Surrogate-model predictions

cubic SiC [No. 216], Re–vacancy pair moving on the Si sublattice, 3C, triply positive / ML-estimated HSE06 / migration barrier 5.9 eV
GaAs, Pd_i migration, net charge 0 / ML-HSE06 / migration barrier 0.38 eV
tetragonal GeO2 [No. 136], Fe_i migration, rutile, doubly positive / estimated r²SCAN / migration barrier 0.81 eV
trigonal La2O3 [No. 164], C–vacancy pair moving on the O sublattice, hexagonal, doubly negative / ML-estimated r²SCAN / migration barrier 2.16 eV
tetragonal SrTiO3 [No. 140], F_i migration, tetragonal, singly positive / surrogate r²SCAN / migration barrier 1.72 eV
cubic BN [No. 216], Pt_i migration, zinc-blende, singly positive / ML-estimated HSE06 / migration barrier 1.24 eV
cubic TaC [No. 225], Ga–vacancy pair moving on the C sublattice, rock-salt / ML-estimated r²SCAN / migration barrier 5.84 eV
GaN, Se–vacancy pair moving on the N sublattice, doubly positive / ML-estimated r²SCAN / migration barrier 4.29 eV
orthorhombic Si2N2O [No. 36], Cu_i migration, orthorhombic, singly negative / surrogate HSE06 / migration barrier 0.41 eV
Ge, I–vacancy pair moving on the Ge sublattice, doubly positive / ML-predicted HSE06 / migration barrier 1.55 eV
cubic Cu2O [No. 224], Sn_i migration, cuprite, doubly positive / ML-estimated r²SCAN / migration barrier 0.67 eV
InP [F-43m], I migration by the interstitial mechanism, zinc-blende, charge +1 / estimated HSE06 / migration barrier 1.13 eV